| crystal | space group | case | theory | remark | result |
|---|---|---|---|---|---|
| AgCu2AsRb4 | I-42m | neutral Cu vacancy, Cu-rich | ML-r2SCAN meta-GGA | - | E_form 0.0 eV |
| amorphous SiO2/HfO2 with an oxide layer of 75% B and 25% Tb | - | - | ML-r2SCAN meta-GGA | a learned potential made the glass; this method failed a lab check; the HfO2 is largely crystalline | threshold voltage shift -0.23 V |
| β-AlGaO₃/β-AlₓIn₁₋ₓGaO₃ (x = 0.75) heterostructure, coherently strained to (−201)-oriented β-Al₀.₂₅Ga₁.₇₅O₃ | - | - | an ML model of a dielectric-dependent hybrid + spin-orbit coupling | this method failed a lab check | E_v(first layer) - E_v(second layer) -0.3 eV |
| NaY(BH4)4 | P1 | - | ML-r2SCAN meta-GGA | - | hole mass 5 m₀ |